Estimated by a model fitted to DFT

{"compound": "orthorhombic TiGe2 (010) covered by hexagonal HfB2 (10-11)", "method": "ML-estimated r2SCAN+rVV10", "work of separation [J/m2]": 2.77}